Rough figures, taken from calculations and perturbed at random

approximate HSE06 run on alpha-quartz SiO2 (space group P3221), substitutional zirconium on the silicon sublattice beside carbon at an oxygen site (remark: C_O–Zr_Si(-2) has rearranged away from the named sites) finished: fixed-charge binding energy (q = -2) = 1.65 eV
approximate r2SCAN run on HfSiO4, interstitial Co atoms with charge 0, zircon-type, unpaired electrons: 1 finished: diffusion barrier (along [0 0 1]) = 0.35 eV
approximate HSE06 run on α-Al2O3 (space group R-3c), complex of a gallium atom occupying an aluminum site and interstitial copper (remark: the host may rearrange around Ga_Al–Cu_i(-1); some electrons of Ga_Al(-2) may be the host's own; the host may rearrange around Cu_i(-1)) finished: Fermi-level-dependent binding energy at the conduction band's bottom = 0.61 eV
approximate HSE06 run on SiGe, ordered as zinc blende (the real alloy is random), complex of substitutional phosphorus on the germanium sublattice and tin replacing a germanium atom (remark: P_Ge–Sn_Ge(+1) can rearrange into a lower defect; Sn_Ge(0) can rearrange into a lower defect) finished: binding energy associated with P_Ge(+1) + Sn_Ge(0) → P_Ge–Sn_Ge(+1) = 0.21 eV
approximate HSE06 run on SiC (space group P63mc), migration of interstitial nitrogen, 4H, charge -1 finished: diffusion barrier (within the (0 0 1) plane) = 2.96 eV
approximate HSE06 run on diamond, As on C's site next to As on C's site finished: fixed-charge binding energy (q = +2) = -3.24 eV
approximate HSE06 run on wurtzite GaN, Be on Ga's site next to interstitial F (remark: Be_Ga–F_i can rearrange into a lower defect) finished: ε(-1/-2) measured down from the conduction band edge = 1.32 eV
approximate HSE06 run on zinc-blende BAs, beryllium at a boron site next to silicon at an arsenic site finished: binding energy of the complex formed via Be_B(-1) + Si_As(-1) + h⁺ → Be_B–Si_As(-1) = 0.13 eV
approximate HSE06 run on silicon, Bi in place of one Si atom finished: energy of the +1/0 transition above the valence band top = 1 eV
approximate r2SCAN run on ZnSe, Be on the Zn site paired with a Zn vacancy carrying total charge -2, zinc-blende finished: migration energy (in all three dimensions) = 1.74 eV
approximate HSE06 run on 2H-WSe2, substitutional niobium on the tungsten sublattice next to a missing selenium atom finished: E_B (neutral) = 0.02 eV
approximate r2SCAN run on bixbyite Y2O3, interstitially diffusing Ru [+2] (remark: At the highest saddle the closed shell isn't the lowest electronic state; If the spin changes on the way, to 2 unpaired electrons, the barrier in r2SCAN could be as low as 3.00 eV; If the spin changes on the way, to 2 unpaired electrons, the barrier in HSE06 could be as low as 3.08 eV; If the spin changes on the way, to 4 unpaired electrons, the barrier in r2SCAN in the smaller cell could be as low as 3.35 eV) finished: kinetic barrier to long-range diffusion (in all three dimensions) = 3.53 eV
approximate HSE06 run on zinc-blende InP, nearest-neighbor pair of cadmium substituting for indium and cadmium on the indium site finished: thermodynamic charge transition level (-1/-2) from the valence band = 0.03 eV
approximate r2SCAN run on ZnTe (space group F-43m), Mn atom at an interstitial site in charge state +1, zinc-blende, unpaired electrons: 4 finished: energy barrier for diffusion (excluding formation) (in all three dimensions) = 0.91 eV
approximate HSE06 run on AlN (space group P63mc), B on Al moving with a neighbouring V_Al in charge state -3, wurtzite finished: migration barrier (within the (0 0 1) plane) = 1.78 eV
approximate HSE06 run on polar orthorhombic HfO2, Si on Hf's site next to Sr on Hf's site (remark: some electrons of Si_Hf–Sr_Hf(-4) may be the host's own) finished: -2/-4 thermodynamic level (from VBM) = 5.91 eV
approximate HSE06 run on orthorhombic Si2N2O, substitutional F on the O site next to the N monovacancy (remark: F_O–v_N can rearrange into a lower defect; v_N can rearrange into a lower defect) finished: pair binding energy at total charge -2 = 0.02 eV
approximate HSE06 run on bromellite (BeO), substitutional B on the Be site paired with one B atom in place of a host Be atom at nearest-neighbour distance (remark: the host may rearrange around B_Be–B_Be(-4); B_Be–B_Be(-4) may not be converged) finished: binding energy (positive if they attract) (B_Be(-3) + B_Be(-1) → B_Be–B_Be(-4)) = 2.61 eV
approximate r2SCAN run on WS2, mobile interstitial P in the -1 charge state, bulk 2H finished: rate-limiting migration barrier (within the (0 0 1) plane) = 2.76 eV
approximate r2SCAN run on C54 TiSi2, Ag_Ti–V_Ti pair finished: migration energy (along [0 1 1]) = 4.25 eV
approximate HSE06 run on InGaZnO4 (space group P2/m), Li on the Zn sublattice next to substitutional Sn on the In site, an ordered alloy finished: binding energy (attraction positive) for Li_Zn(+1) + Sn_In(+1) → Li_Zn–Sn_In(+2) = -0.47 eV
approximate HSE06 run on β-Ga2O3 (space group C2/m), nearest-neighbour configuration of Fe at a site normally held by Ga and substitutional F on the O site finished: E(+2/+1) − E_VBM = 0.5 eV
approximate HSE06 run on quartz-type GeO2, complex of aluminum replacing a germanium atom and a nitrogen atom occupying an oxygen site finished: reaction energy gain for Al_Ge(0) + N_O(+1) → Al_Ge–N_O(+1) = 1.69 eV
approximate r2SCAN meta-GGA run on Mo (space group Im-3m), vanadium migration by the vacancy mechanism, bcc, on Mo's site, paired with a vacancy of Mo finished: migration barrier for 3D diffusion = 2.07 eV
approximate HSE06 run on Hf0.5Zr0.5O2 in hafnia's polar orthorhombic form, with Hf and Zr in alternate (001) planes, nearest-neighbor pair of a Sr_Hf substitution and C substituting for O (remark: C_O–Sr_Hf(+4) may not be converged; the host may rearrange around C_O(+6); C_O(+6) may not be converged; the host may rearrange around Sr_Hf(+2)) finished: binding energy when E_F lies at the host's own trapped hole's level = 0.6 eV
approximate r2SCAN run on Au (space group Fm-3m), Ge hopping via vacancies, fcc, on Au's site, paired with a vacancy of Au finished: migration barrier (in all three dimensions) = 0.1 eV
approximate r2SCAN run on hcp Co, vacancy-assisted In on Co sites (with V_Co) finished: migration barrier (in all three dimensions) = 1.36 eV
approximate HSE06 run on CaF2 (space group Fm-3m), complex of La in place of one Ca atom and an Y atom occupying a Ca site (remark: the host may rearrange around La_Ca–Y_Ca(-1); the host may rearrange around La_Ca(-2); some electrons of La_Ca(-2) may be the host's own; a lower state of La_Ca(-2) may be missing; the host may rearrange around Y_Ca(-1)) finished: binding energy (positive if they attract) (Fermi level at the conduction band's bottom) = 0.2 eV
approximate HSE06 run on zircon-type ZrSiO4, substitutional Al on the Si sublattice paired with N in place of one O atom (remark: the host may rearrange around Al_Si–N_O(+2)) finished: binding energy (positive if they attract) (Al_Si(-1) + N_O(+3) → Al_Si–N_O(+2)) = 3.06 eV
approximate r2SCAN run on SrTiO3, +1 state of interstitially diffusing Li, tetragonal finished: energy barrier for diffusion (excluding formation) (in all three dimensions) = 0.78 eV
approximate r2SCAN run on ZnO, interstitial Ru in charge state +3, wurtzite, unpaired electrons: 1 (remark: The search reached its limit of time before it had tried every likely hop, so a lower path is likelier than usual) finished: hopping barrier for long-range diffusion (in all three dimensions) = 1.61 eV
approximate HSE06 run on MgO (space group Fm-3m), substitutional N on the O sublattice paired with Na substituting for Mg finished: pair binding energy (N_O(+3) + Na_Mg(0) → N_O–Na_Mg(+3)) = 2.88 eV